{"compound": "non-crystalline Si0.56Hf0.31Al0.13O0.77N0.77", "method": "ML-r2SCAN with HSE06's shift", "remark": "a learned potential made the glass; this method failed a lab check", "estimated Tauc gap [eV]": 4.08}
{"compound": "Sr2Si2Ge", "space_group": "P-1", "method": "ML-r2SCAN meta-GGA", "formation energy [eV/atom]": -0.51}
{"compound": "Cr(110) on SiC(110) (zinc blende structure)", "method": "ML-r2SCAN+rVV10", "remark": "this method failed a lab check", "work of separation [J/m²]": 3.90}
{"compound": "junction between AlAs1−xPx (x = 0.8125) and Al0.5Ga0.5As0.6875P0.3125 grown on In0.375Al0.625As0.375P0.625(110)", "method": "ML-HSE06 + spin-orbit coupling", "remark": "this method failed a lab check", "hole barrier from the first layer into the second [eV]": -0.46}
{"compound": "cadmium beryllium oxide (CdBeO2)", "space_group": "P-3c1", "system": "cadmium-on-oxygen antisite", "method": "ML-HSE06 hybrid DFT", "remark": "further charges may be stable", "transition level above valence band (0/-1) [eV]": 3.01}
{"compound": "C6H16NdN14O10", "space_group": "P-1", "method": "ML-r2SCAN+rVV10", "hole mass [m_e]": 14.7}
{"compound": "W", "space_group": "Im-3m", "system": "dilute Mg solute", "method": "ML-r2SCAN meta-GGA", "heat of solution from its element [eV]": 1.34}
{"compound": "RbZn2VWO8", "space_group": "P21/c", "system": "(011) surface", "method": "an ML model of the study of adsorption in HSE06+D4 (starting from r2SCAN's structures)", "adsorption energy of H2O by HSE06+D4 [eV]": -0.99}
{"compound": "bismuth tungsten oxide (BiW2O7)", "space_group": "I4/mmm", "system": "(112) face", "method": "ML-r2SCAN meta-GGA", "surface energy [J/m2]": 0.43}
{"compound": "ThRu2Os2As10Ga2", "space_group": "C2/m", "system": "temperature: 300", "method": "ML-r2SCAN meta-GGA", "mean lattice thermal conductivity with one isotope of each element at 300 K by the Boltzmann equation in r2SCAN [W/(m K)]": 4.8}
{"compound": "IrTe2/single-layer Bi2Se3 junction", "method": "ML-r2SCAN+rVV10", "unrelaxed work of separation [J/m²]": 0.29}
{"compound": "ordered NaSn0.5Ge0.5P", "space_group": "Pmc21", "method": "ML-HSE06 hybrid DFT", "estimated band gap [eV]": 1.07}